Rough figures, taken from calculations and perturbed at random.

For substitutional Se on Si site 1 of plane 2, with 4 Si nearest neighbors, in sample 1 of an amorphous Ti₀.₅₀Si₀.₅₀ contact to Si, we find the approximate r²SCAN (VASP, relaxed) segregation energy with respect to a bulk site to be -0.9 eV.
The entry for F as an interstitial at the interface of Si0.75Ge0.25 on Si(001) (0.84×10¹⁴ per cm²) (remark: the alloy is an ordered stand-in) records the approximate r²SCAN energy change on moving the impurity from bulk silicon to the interface as about -0.02 eV.
Entry for F as an interstitial at the interface of Si on Si0.75Ge0.25(001) (1.66×10¹⁴ per cm²) (remark: the alloy is an ordered stand-in): approximate r²SCAN ΔE_seg (Si₀.₇₅Ge₀.₂₅ bulk → interface) = about -0.1 eV.
Note on a vertical PbI₂/In2Se3-up heterostructure of monolayers (remark: this method failed a lab check: barrier for holes): ΔEv (In₂Se₃-up relative to PbI₂) with approximate r²SCAN+rVV10 with HSE06 band edges is -0.08 eV.
Applied to the Σ9(221) Cu GB co-doped with C at interstitial position 1 and with O and S replacing Cu at the loose and tight sites, respectively, approximate r²SCAN (VASP, on a learned potential's structure, cutoff ev: 450, mesh ang: 32) gives the grain boundary segregation energy per defect as about -1.0 eV.
The approximate r²SCAN+rVV10 with HSE06 band edges value of the electron Schottky barrier for the HfO₂ (110) (polar orthorhombic hafnia type)–Sb (0001) interface is 3.43 eV.
For migration of the Au interstitial in hexagonal BN (P6₃/mmc, hexagonal, charge state +1), the (0 0 1) in-plane migration barrier at the approximate HSE level of theory is 0.15 eV.
The approximate r²SCAN+rVV10 functional places the ideal work of separation for Fm-3m MgSe(100) on Cmc21 SrBi2Ta2O9(100) at about 0.93 J/m2.
The predicted grain boundary segregation free energy for Mo alloyed with Na (T = 550 K), using approximate r²SCAN, is about -1.00 eV.
With the approximate r²SCAN functional, the energy barrier for three-dimensional migration for S migration by the vacancy mechanism in InP (F-43m, zinc-blende, on P's site, paired with a vacancy of P, charge +2) (remark: The guest and the vacancy have formal charges of one sign, so they may repel, and be kept together only by the definition) works out to about 2.1 eV.
Approximate HSE predicts the energy change on moving the impurity from bulk silicon to the interface for GaP on Si(001) with Se incorporated on Si sites at the interface (1.69×10¹⁴ cm⁻²) to be -0.2 eV.
Density functional theory with approximate r²SCAN puts the upper limit of the migration energy for three-dimensional diffusion for diffusion of the Ca(Be)-V(Be) complex in hexagonal beryllium oxide BeO (P6₃mc, wurtzite, charge state -2) at about 2.28 eV.
In the case of diffusion of the O(N)-V(N) complex in cubic zirconium nitride ZrN (Fm3̄m, rock-salt), the energy barrier for three-dimensional migration from approximate r²SCAN is 3.4 eV.
When Pt₂Si on an AlAs (001) substrate (remark: this method failed a lab check: a barrier's change between two contacts on one III–V crystal; this method failed a lab check: a barrier's change between two nitrides or other such compounds on Si or Ge) is treated with approximate r²SCAN with HSE06 band edges, the electron Schottky barrier is 0.9 eV.
If you need the energy of the highest saddle point for an impurity jump for F migration by the vacancy mechanism in ZrSiO4 (I41/amd, zircon-type, on O's site, paired with a vacancy of O, charge +3) (remark: The r2SCAN search in 324 sites also met a path whose top is at only about 2.3 eV), approximate HSE gives about 3.8 eV.
The short answer is that the approximate HSE (0 0 1) in-plane migration barrier for diffusion of the La(Al)-V(Al) complex in aluminum nitride AlN (charge state -3) is about 3.0 eV.
The predicted energy at the substitutional site in the sixth Si atomic layer relative to the main interface site for substitutional Se on Ge or Si sites at the Ge/Si(111) interface (1.95×10¹⁴ cm⁻²), using approximate r²SCAN, is -0.03 eV.
For the ΔE_seg (GaAs bulk → interface) of Bi substituting for As or P at the In₀.₅Ga₀.₅P/GaAs(001) interface (1.56×10¹⁴ cm⁻²), approximate HSE yields about 0.01 eV.
